Estimates, from a fitted model

Each compound, then its ML-estimated average volume per atom [Å³ per atom]
NaNdS4O14 = 13.64
K2Sn(SeO3)2 = 15.96
Li2SiIr = 12.85
KTa0.42Nb0.58O3 = 12.84
Sr2La3Si5O12F9 = 13.15
SrSi2Pb2S6F2 = 22.0
Ca2Cd4Cr3O18Se = 14.21
RbGaBAs2HO9 = 12.82
CsCaPO4 = 15.75
KNaYCl5 = 27.9
Na6H7SIBr2O3 = 17.95
Gd4GaBiB2S12 = 21.1
ScB2Ru3 = 12.30
MnH5Al3NCl5 [Pna21] = 18.59
NiGeS = 14.98
Cu0.92Pt0.08Se3I = 27.5
NiH6 [Pnma] = 7.47
FeH5C6P2O6 = 12.03
MgB2F12 = 12.61
CoI3 = 33.9
Sm0.75La0.25O0.7H1.6 = 12.41
SrTb2PdS5 = 21.8
HfSnRb4NF7 = 19.68
Rb2NaGaF6 [R-3m] = 15.05